Approximate values: calculated results with some random noise added.

For R-3m Ti5Al2C3(0001) on Pnma MoO3(100) (remark: this method failed a lab check: a barrier's change between two metals on one substrate), we find the approximate r2SCAN+rVV10 with HSE06 band edges electron barrier to be 0.11 eV.
The predicted electron barrier for the 1L-arsenene/Cu$_{3}$Au(111) interface (remark: this method failed a lab check: a barrier's change between two contacts, against spectra), using approximate r2SCAN+rVV10 with HSE06 band edges, is 0.8 eV.
Approximate r2SCAN with HSE06 band edges | a Ho/Cd$_{2}$SeTe(110) stack (remark: this method failed a lab check: a barrier's change between two contacts on one III–V crystal; this method failed a lab check: a barrier's change between two nitrides or other such compounds on Si or Ge; 4f levels left out) | electron barrier | -0.06 eV
Here the electron barrier for the a-Ti$_{0.8}$Zr$_{0.2}$O$_{2}$/GaAs interface (remark: a learned potential made the glass; this method failed its lab check) is given by approximate r2SCAN with hybrid band edges as 0.8 eV.
Evaluating the electron barrier for an I4/mmm Pt$_{2}$Si(100) contact on Fm$\bar{3}$m RbI(100) (remark: this method failed a lab check: a barrier's change between two metals on one substrate) with approximate r2SCAN+rVV10 with HSE06 band edges gives about 1.78 eV.
At the approximate r2SCAN+rVV10 with HSE06 band edges level, the electron barrier for P6/mmm ScB2(0001) on Pnnm RuAs2(001) (remark: this method failed a lab check: a barrier's change between two metals on one substrate) is 0.27 eV.
Approximate r2SCAN+rVV10 with HSE06 band edges | Pnma IrSi(010) on P21/m ZrSe3(001) (remark: this method failed a lab check: a barrier's change between two metals on one substrate) | electron barrier | about 0.1 eV
Modelling Rh(001) on top of Zr-terminated SrZrO$_{3}$(101) (orthorhombic perovskite structure) with approximate r2SCAN+rVV10 with HSE06 band edges, one finds that the electron barrier is about 2.01 eV.
For the electron barrier of a R$\bar{3}$m PdCoO$_{2}$(0001) contact on P$\bar{3}$m1 BaMg$_{2}$Bi$_{2}$(0001) (remark: this method failed a lab check: a barrier's change between two metals on one substrate), approximate r2SCAN+rVV10 with HSE06 band edges yields about 0.52 eV.
Based on approximate r2SCAN with HSE06 band edges, the electron barrier for PdCoO2 on diamond(110) (remark: this method failed its lab check) is estimated at 3.2 eV.
The entry for the 1L-GaSe/TiS$_{2}$ interface (remark: this method failed a lab check: a barrier's change between two contacts, against spectra) records the approximate r2SCAN+rVV10 with HSE06 band edges electron barrier as about 2.5 eV.
